Estimated by a model fitted to DFT

With estimated DFT-HSE06, we obtain for the (I_N–C_N) defect complex in wurtzite gallium nitride a binding energy (positive if they attract) (C_N(0) + I_N(+2) → C_N–I_N(+2)) of 0.45 eV.

With ML-predicted DFT-HSE06, we obtain for the (As_Mg–Al_Mg) defect complex in B1 magnesium oxide a binding energy (positive if they attract) (between neutral defects) of 2.39 eV.

Calculations on interstitial C next to interstitial Li in alpha-Al2O3 [R-3c] with surrogate DFT-HSE06 yield a binding energy (positive if they attract) (Fermi level at the conduction band's bottom) of 1.08 eV.

With ML-estimated DFT-HSE06, we obtain for the (Mg_Hf–Lu_Hf) defect complex in ferroelectric orthorhombic hafnium oxide a binding energy (positive if they attract) (between neutral defects) of 1.04 eV.

With estimated DFT-HSE06, we obtain for interstitial vanadium complexed with interstitial C in sphalerite-type cadmium telluride a binding energy (positive if they attract) (C_i(0) + vanadium_i(0) → C_i–vanadium_i(0)) of 0.81 eV.

Calculations on Si on O's site next to Y on Ti's site in anatase TiO2 [I41/amd] with ML-predicted DFT-HSE06 yield a binding energy (positive if they attract) (Fermi level at mid-gap) of 0.82 eV.

Calculations on the (Ti_Zr–S_O) defect complex in HZO (HfZrO4) [Pc] (an ordered alloy) with ML-predicted DFT-HSE06 yield a binding energy (positive if they attract) (between neutral defects) of 0.69 eV.

With ML-DFT-HSE06, we obtain for the (Na_i–Te_O) defect complex in quartz (silica) [P3221] a binding energy (positive if they attract) (Te_O(0) + Na_i(-1) → Te_O–Na_i(-1)) of 1.72 eV.

With ML-DFT-HSE06, we obtain for the (Fe_i–Zn_Si) defect complex in diamond cubic silicon [Fd-3m] a binding energy (positive if they attract) (between neutral defects) of 1.72 eV.

Calculations on the (K_i–S_N) defect complex in wurtzite aluminum nitride with ML-predicted DFT-HSE06 yield a binding energy (positive if they attract) (S_N(0) + K_i(+1) + e⁻ → S_N–K_i(0)) of 0.98 eV.

Calculations on the (Ti_C–Pd_Si) defect complex in 4H-silicon carbide with ML-predicted DFT-HSE06 yield a binding energy (positive if they attract) (Fermi level at the conduction band's bottom) of 0.78 eV.